Estimates, from a fitted model

Each compound, then its ML-estimated electron effective mass [m₀]
Ba3Zn7GeSb6As2 is 0.321
Mo17O47 is 0.82
MnCl3 is 3.52
NdMg3P3 is 0.56
SbI is 0.221
Al2Tl3HS8 is 0.489
Sr2CuBr2S2 is 0.87
Se8O is 0.392
ZrSnS4 is 0.63
Se4Ga2Te is 0.251
CdSb2S4 is 0.51
Cd1.07Mg0.08In1.7Sn0.15S4 is 0.184
Sr0.98La0.02SnO3 is 0.377
Mn0.79Sn0.21Se is 0.81
BiW3BrO10 is 1.55
Pm2S2.95Te0.05 is 0.495
CdBi2Se4 is 0.163
AlInAs2 is 0.085
ordered Cs0.5Li0.5O is 1.02
KDy2Br7 is 1.59
Rb2Ge2W3Se3Br18 is 2.22
BiTeF is 0.227
KCdGa3Se6 is 0.202